Estimated by a model fitted to DFT

| Crystal | Space group | Case | Method | Remark | Result |
|---|---|---|---|---|---|
| wurtzite GaN | P63mc | C on Ga's site next to interstitial K | estimated HSE06 hybrid DFT | shallow levels aren't counted | (2+/0) level relative to the valence band maximum 2.81 eV |
| bixbyite scandium oxide | - | Pd_i migration, q=+1 | ML-predicted HSE06 hybrid DFT | - | migration barrier 1.28 eV |
| HZO | No. 7 | complex of Hf-site W and a vacancy on the Hf sublattice (W_Hf–V_Hf), an ordered alloy | ML-estimated HSE06 hybrid DFT | - | binding energy (positive means attraction) for W_Hf²⁺ + V_Hf⁴⁻ → (W_Hf-V_Hf)²⁻ 1.86 eV |
| cubic Y2O3 | Ia-3 | Zn on Y's site next to interstitial O | surrogate HSE06 hybrid DFT | - | binding energy (positive means attraction) for Zn_Y⁺ + O_i⁰ → (Zn_Y-O_i)⁺ 1.25 eV |
| wurtzite aluminum nitride | - | Mn_i migration, q=+2 | estimated r2SCAN meta-GGA | - | migration barrier 2.08 eV |
| 2H-molybdenum disulfide | No. 194 | complex of Mo-site In and S on the Mo site (In_Mo–S_Mo) | ML-predicted HSE06 hybrid DFT | shallow levels aren't counted | (−/2−) level relative to the valence band maximum 0.4 eV |
| SiC | P63mc | In migration by the vacancy mechanism, 4H, on Si's site, paired with a vacancy of Si, charge -1 | ML-estimated HSE06 hybrid DFT | - | migration barrier 5.35 eV |
| zinc-blende cadmium telluride | - | In_i migration, q=+3 | ML-r2SCAN meta-GGA | - | migration barrier 1.05 eV |
| zinc-blende GaP | F-43m | In on Ga's site next to In on Ga's site | ML-estimated HSE06 hybrid DFT | - | binding energy (positive means attraction) for neutral defects 0 eV |
| fcc silver | - | diffusion of Ag-site Cu via Ag vacancies | ML-predicted r2SCAN meta-GGA | - | migration barrier 0.59 eV |
| zinc-blende GaAs | F-43m | Mn on Ga's site next to interstitial F | ML-HSE06 hybrid DFT | shallow levels aren't counted | (+/0) level relative to the valence band maximum 0.13 eV |
| SnO | P4/nmm | Mo migration by the interstitial mechanism, tetragonal, charge +2 | ML-predicted r2SCAN meta-GGA | - | migration barrier 0.89 eV |
| monoclinic zirconia | No. 14 | complex of O-site Cl and O-site S (Cl_O–S_O) | ML-predicted HSE06 hybrid DFT | - | binding energy (positive means attraction) for Cl_O⁺ + S_O⁶⁺ → (Cl_O-S_O)⁷⁺ -0.27 eV |
| HfSiO4 | I41/amd | Sb migration by the interstitial mechanism, zircon-type, charge 0 | estimated HSE06 hybrid DFT | - | migration barrier 0.47 eV |
| hexagonal boron nitride | - | Cu_i migration, q=+2 | estimated r2SCAN meta-GGA | - | migration barrier 0.28 eV |
| α-quartz SiO2 | P3221 | F on O's site next to interstitial Li | ML-HSE06 hybrid DFT | shallow levels aren't counted | (0/2−) level relative to the valence band maximum 7.66 eV |
| cubic zinc sulfide | - | complex of Zn-site In and O at an interstitial site (In_Zn–O_i) | estimated HSE06 hybrid DFT | shallow levels aren't counted | (+/−) level relative to the valence band maximum 1.41 eV |
| β-gallium oxide | No. 12 | complex of Ga-site Sn and Fe at an interstitial site (Sn_Ga–Fe_i) | estimated HSE06 hybrid DFT | - | binding energy (positive means attraction) for Sn_Ga⁺ + Fe_i⁰ → (Sn_Ga-Fe_i)⁺ 0.01 eV |
| hexagonal lanthanum oxide | - | complex of La-site Al and O-site C (Al_La–C_O) | ML-predicted HSE06 hybrid DFT | shallow levels aren't counted | (0/−) level relative to the valence band maximum 3.37 eV |
| rhombohedral lanthanum aluminate | - | Co_i migration, q=0 | surrogate r2SCAN meta-GGA | - | migration barrier 1.49 eV |
| WS2 | P63/mmc | Ta migration by the interstitial mechanism, bulk 2H, charge +2 | ML-estimated r2SCAN meta-GGA | - | migration barrier 1.41 eV |
| zinc-blende ZnSe | - | complex of Zn-site In and N at an interstitial site (In_Zn–N_i) | estimated HSE06 hybrid DFT | shallow levels aren't counted | (+/0) level relative to the valence band maximum 0.52 eV |
| monoclinic hafnium oxide | No. 14 | complex of Hf-site Fe and Hf-site La (Fe_Hf–La_Hf) | surrogate HSE06 hybrid DFT | - | binding energy (positive means attraction) for Fe_Hf⁺ + La_Hf⁻ → (Fe_Hf-La_Hf)⁰ 0.84 eV |
| rock-salt magnesium oxide | - | Sb_i migration, q=+3 | ML-estimated HSE06 hybrid DFT | - | migration barrier 2.16 eV |